Estimates for ideal, clean interfaces

Pm-3m PrB6(111) on Fm-3m NiSi2(111) was studied in ML-r²SCAN+rVV10, where its work of interfacial separation equals 1.61 J/m². Within ML-r²SCAN+rVV10, the HfTe2(0001) (P-3m1)/Mo3Si(110) (Pm-3n) interface is found to have a work of interfacial separation of 1.84 J/m².